Estimated by a model fitted to DFT

SnSe2(0001) on a SnO2(100) substrate by ML-r2SCAN+rVV10 → work of separation W_sep 0.29 J m-2
Im-3m Nb(110) on P42/mbc PdSe(100) by ML-r2SCAN+rVV10 (remark: this method failed a lab check: work of separation) → work of separation W_sep 3.79 J m-2
MgCu2(111) on a hexagonal Co(0001) substrate by ML-r2SCAN+rVV10 → work of separation W_sep 3.54 J m-2
Cmcm YGe3(010) on P63/mmc Pt2Si3(10-10) by ML-r2SCAN+rVV10 → work of separation W_sep 2.52 J m-2
R-3m Y2C(10-14) on P42/mnm TiO2(100) by ML-r2SCAN+rVV10 (remark: this method failed a lab check: work of separation) → work of separation W_sep 1.88 J m-2
Re(10-11) on a TiGa3(001) substrate by ML-r2SCAN+rVV10 → work of separation W_sep 5 J m-2
Ir(001)/Pt-terminated PtCoO2(0001) by ML-r2SCAN+rVV10 (remark: this method has passed no lab check, and failed one on pairs that react) → work of separation W_sep 5.92 J m-2
B6P(0001) on a NiCl2(0001) substrate by ML-r2SCAN+rVV10 → work of separation W_sep 0.26 J m-2
Nb2GaC(0001) on a ZnGa2O4(111) substrate by ML-r2SCAN+rVV10 (remark: this method failed a lab check: work of separation) → work of separation W_sep 2.92 J m-2
V3B4(001) on an As2O5(100) substrate by ML-r2SCAN+rVV10 (remark: this method failed a lab check: work of separation) → work of separation W_sep 3.77 J m-2
P63/mmc La(0001) on R-3 ScCl3(0001) by ML-r2SCAN+rVV10 (remark: this method failed a lab check: work of separation) → work of separation W_sep 0.71 J m-2
YPt3(111) on a PdTe(0001) substrate by ML-r2SCAN+rVV10 → work of separation W_sep 2.35 J m-2
Bi4O7(010) on a Mg2Ge(111) substrate by ML-r2SCAN+rVV10 → work of separation W_sep 0.97 J m-2
monoclinic BiVO4(010) on a MgSiN2(010) substrate by ML-r2SCAN+rVV10 → work of separation W_sep 2.13 J m-2
hexagonal YSi2(11-20) on a Mg3Sb2(10-11) substrate by ML-r2SCAN+rVV10 (remark: this method failed a lab check: work of separation) → work of separation W_sep 0.78 J m-2
Bi2Te3(0001) on an In6S7(101) substrate by ML-r2SCAN+rVV10 → work of separation W_sep 0.23 J m-2